Predictions of a model fitted to DFT for materials that may not exist (not first-principles results)

With ML-HSE, we obtain for As11H2Cl2OF2 [C2/c, #15] an estimated direct band gap of 1.6 eV. With ML-r2SCAN+rVV10, we obtain for Cs3LaSb2Te6 [C2/m] an estimated direct band gap of 1.7 eV. With ML-HSE, we obtain for AgFr2OCl6 [I4/mmm, #139] an estimated direct band gap of 1.5 eV. With ML-GGA-PBEsol, we obtain for SnCaF4 [P4/nmm, #129] an estimated direct band gap of 3.3 eV. With ML-HSE, we obtain for InScGeS4 [P21, #4] an estimated direct band gap of 2.1 eV. With ML-HSE, we obtain for KCoC2O6 [R-3, #148] an estimated direct band gap of 4.2 eV. Calculations on BaNa2Sr4HfS8 [C2/m] with ML-r2SCAN+rVV10 yield an estimated direct band gap of 2.5 eV. With ML-r2SCAN+rVV10, we obtain for AlHg2CsS4 [I-42m, #121] an estimated direct band gap of 1.9 eV. With ML-HSE, we obtain for ThBrH3 [Pnma, #62] an estimated direct band gap of 3.4 eV. With ML-HSE, we obtain for Cr3Al8O15 [P2/m, #10] an estimated direct band gap of 3.0 eV. Calculations on Cu2BiYBa2O7 [Ima2, #46] with ML-HSE yield an estimated direct band gap of 2.7 eV. Calculations on KCdZnBr5 [C2/c] with ML-HSE yield an estimated direct band gap of 4.0 eV.